Surrogate-model predictions

ML-HSE06 gives the 1NN complex of the C_Si substitutional defect with substitutional Sn on the C site in 4H-SiC a fixed-charge binding energy (q = +2) of 2.3 eV.
ML-HSE06 gives a Cu_i interstitial beside an Ag atom occupying an Al site in sapphire (Al2O3) a reaction energy gain for Ag_Al(-2) + Cu_i(-1) → Ag_Al–Cu_i(-3) of 0.12 eV.
estimated HSE06 gives substitutional W on the Hf sublattice paired with W substituting for Hf in polar orthorhombic HfO2 a charge-conserving binding energy for W_Hf(0) + W_Hf(+1) → W_Hf–W_Hf(+1) of 0.36 eV.